SrPbCdO₄ (space group P2/m, no. 10)
functional: ML-DFT-r2SCAN
r2SCAN-BTE orientationally averaged lattice thermal conductivity at 300 K in the isotopically pure limit: 5.2 W/mK

melt-quenched amorphous Ti₂₂Te₅₅Si₂₃
functional: ML-DFT-r2SCAN
remark: a learned potential made the glass
static dielectric constant ε_0: 15.9

SrMg₉Ag₃ (space group C2/m, no. 12)
functional: ML-DFT-r2SCAN
shear modulus of elasticity: 21.8 GPa

cubic TiNiSn(110) on top of tetragonal CuAlS₂(110), coincidence cell 3
functional: ML-r2SCAN+rVV10
remark: this method failed a lab check
work of separation (WoS): 1.63 J m-2

melt-quenched amorphous Si₀.₄₇Ca₀.₄₄B₀.₀₉O₁.₄₀₄N₀.₀₇₄
functional: ML-r2SCAN+rVV10
remark: a learned potential made the glass
density: 2.75 g cm⁻³

HfTa₅C₄ (space group C2/m, no. 12), (112̄) facet
functional: ML-RPBE
adsorption energy of atomic nitrogen at the GGA-RPBE level: -3.18 eV

ZrNi₂Si₂/GaSb(001)
functional: ML-DFT-r2SCAN
γ_int: 1.12 J m-2

Ra₂HfCO₆ (space group I4, no. 79), (101) facet, from the bulk band edges
functional: ML-DFT-HSE06
ionization energy: 5.62 eV